Q: What does an ML model of the study of a defect (r2SCAN, against HSE06's band edges) give for interstitial Cu (Cu_i) in CsMg2BiTe (space group Pnma) (remark: further charges may be stable)?
A: The formation energy of the defect with the Fermi level at mid-gap, under growth conditions that favour it is 1.2 eV.

Q: What does ML-r2SCAN with HSE06's shift give for a-Ga2O3–La2O3 (50 mol% Ga2O3, 50 mol% La2O3) (remark: a learned potential made the glass; this method failed a lab check)?
A: The estimated band gap energy by the Tauc method is 4.7 eV.

Q: What does ML-r2SCAN give for Ba4V3Sn (space group Pmm2)?
A: The Drude plasma energy ħΩ_p is 1.4 eV.

Task: estimate the ML-r2SCAN+rVV10 with HSE06 band edges result for Rh(111) on CaTiO3(100) (orthorhombic perovskite structure).
Answer: n-type Schottky barrier 0.4 eV

Task: estimate the ML-r2SCAN result for HfTa7Al8 (space group Pm-3m).
Answer: r2SCAN plasma frequency 4.7 eV

Q: What does ML-r2SCAN+rVV10 give for Mg27ZnSnSe30 (space group Imm2)?
A: The r2SCAN-BTE orientationally averaged lattice thermal conductivity at room temperature in the isotopically pure limit is 8 W/m·K.

Task: estimate the ML-r2SCANh result for HgNiSi2N3P (space group Pc).
Answer: formation enthalpy -0.6 eV atom⁻¹

Q: What does ML-r2SCAN+rVV10 with HSE06 band edges give for Sb (0001)/AlF3 (10−10)?
A: The n-type Schottky barrier is 2.2 eV.

Task: estimate the ML-r2SCAN result for Cu2UO5 (space group C2/m) (remark: without LO-TO splitting).
Answer: maximum zone-center phonon frequency (no LO-TO splitting) 786 1/cm

Task: estimate the ML-r2SCAN result for NaZr2BiIr10Au (space group P-1).
Answer: Drude plasma energy ħΩ_p 2.9 eV

Task: estimate the ML-HSE06 result for interstitial H (H_i) in TiAs2O7 (space group C2/c) (remark: further charges may be stable).
Answer: (+/0) thermodynamic transition level above the valence band edge 3.8 eV

Task: estimate the ML-r2SCAN result for the (203) surface of Ni5Ir3 (space group P4/mmm).
Answer: electron work function 5.1 eV

Task: estimate the ML-r2SCAN+rVV10 result for P21/c Pb2O3(10-2) on I4/mmm Bi2O2Se(101) (remark: this method failed a lab check).
Answer: W_sep 0.7 J/m^2

Task: estimate the ML-r2SCAN result for Pt2Sn3 in contact with 4H-SiC (000-1).
Answer: specific interface energy γ_i 1.3 J/m^2

Q: What does ML-PBEsol + SOC give for BaPt2P2 (space group I4/mmm)?
A: The ρ(300 K) is 36 micro-ohm cm.

Task: estimate the ML-r2SCAN+rVV10 result for FeNiAs2P2S8 (space group C2/m).
Answer: shear modulus μ 21 GPa

Task: estimate the ML-r2SCAN result for the (11-22) surface of YZr2 (space group P6/mmm).
Answer: electron work function 3.3 eV

Q: What does ML-r2SCAN+rVV10 give for Mg2SnBi (space group P1)?
A: The estimated E_g is 0.0 eV.

Task: estimate the ML-r2SCAN+U and HSE06 result for Sr2CoGe2O7 (space group C2/c).
Answer: static k value 10

Q: What does ML-r2SCAN give for the (31-1) surface of Zr2Mn2C3 (space group C2/m)?
A: The electron work function is 3.8 eV.

Q: What does ML-r2SCAN+rVV10 give for ML GaS in contact with Fe (110)?
A: The unrelaxed separation energy per unit area is 1.1 J/m^2.

Task: estimate the ML-r2SCAN+rVV10 result for a-Y2O3–SiO2–Al2O3–TiO2 (37.3 mol% Y2O3, 31.3 mol% SiO2, 11.9 mol% Al2O3, 19.4 mol% TiO2) (remark: a learned potential made the glass).
Answer: density ρ 4.2 g cm⁻³

Q: What does ML-r2SCAN give for HfNi2Pd (space group P4/mmm)?
A: The estimated E_g is 0.0 eV.

Q: What does ML-r2SCAN give for amorphous SiO2/HfO2 with an oxide layer of 50% Mo and 50% V (remark: a learned potential made the glass; this method failed a lab check; the HfO2 is largely crystalline)?
A: The change in threshold voltage is -0.25 V.

Q: What does an ML model of a dielectric-dependent hybrid + SOC give for β-Al0.25In0.5Ga1.25O3/β-AlIn0.5Ga0.5O3, coherently strained to (001)-oriented β-Al0.75In0.25GaO3 (remark: this method failed a lab check)?
A: The valence band step from β-AlIn0.5Ga0.5O3 to β-Al0.25In0.5Ga1.25O3 is 0.2 eV.

Task: estimate the ML-r2SCAN with hybrid band edges result for amorphous Al0.5P0.5O0.33N0.78 on GaN (remark: a learned potential made the glass; this method failed a lab check).
Answer: conduction band step from GaN to Al0.5P0.5O0.33N0.78 2.5 eV

Q: What does ML-HSE06 give for ordered Cs0.25K0.25Na0.5I (space group P2/m)?
A: The estimated E_g is 4.7 eV.

Task: estimate the ML-r2SCAN result for V3Ir on amorphous ZrO2 with 4.5 O/nm² between them (remark: a learned potential made the glass; this method failed a lab check).
Answer: effective work function 4.1 eV

Task: estimate the ML-r2SCAN+rVV10 result for a-Al2O3–SiO2–HfO2 (65.3 mol% Al2O3, 21.5 mol% SiO2, 13.2 mol% HfO2) (remark: a learned potential made the glass).
Answer: density ρ 3.7 g cm⁻³

Q: What does ML-r2SCAN with HSE06 band edges give for Au2Bi in contact with AlN (0001) (remark: this method failed a lab check)?
A: The n-type Schottky barrier is 2.3 eV.

Q: What does ML-r2SCAN+rVV10 give for a neutral Bi vacancy defect (Vac_Bi) in Bi3OAl3 (space group P6_3/m) (Bi-rich)?
A: The E_form is 1.0 eV.

Q: What does ML-r2SCAN+rVV10 give for the (001) surface of ordered KCuSe0.5S0.5 (space group Amm2)?
A: The ionisation energy is 3.4 eV.